Output of a DFT surrogate for real and hypothetical materials (not simulated directly).

According to ML-DFT-r2SCAN, Pt3Co on amorphous HfO2 (remark: a learned potential made the glass; this method failed a lab check) has an effective work function of 5.00 eV.